Estimates from a network trained on simulations for known or invented materials (not simulated directly)

BaWO4(101)–Fe(110) interface; ML-r²SCAN+rVV10 (remark: this method failed a lab check); interface separation energy: 0.66 J/m2
Bi2Ti2O7 (space group P32), (12-31) surface; ML-r2SCAN meta-GGA; surface energy γ: 0.83 J/m2
BaTiO3/La0.5Bi0.5LuO3 heterojunction, coherently strained to (001)-oriented PbSn0.5Ti0.5O3; an ML model of a dielectric-dependent hybrid with spin–orbit coupling (remark: this method failed a lab check); VBO (BaTiO3 − La0.5Bi0.5LuO3): -0.88 eV
C12H14F3NO4SCd (space group P-1); ML-r²SCAN+rVV10; estimated energy band gap: 4.00 eV
Sn0.11Ge0.04Sb0.06Se0.79 glass; ML-r²SCAN+rVV10 (remark: a learned potential made the glass); modulus of elasticity in tension: 15.8 GPa
NaGaSe2 (space group I-42d); ML-r²SCAN+rVV10 (remark: without LO-TO splitting); highest optical phonon frequency at Γ: 262 1/cm
amorphous Fe84B11Cr5; ML-r2SCAN meta-GGA (remark: a learned potential made the glass; the modulus is about 15% above a fully relaxed glass's); modulus of elasticity in tension: 153 GPa
film of orthorhombic MoO3(100) on monoclinic Al2Ge2O7(100); ML-r²SCAN+rVV10 with HSE06 band edges; VBO (MoO3 − Al2Ge2O7): -0.72 eV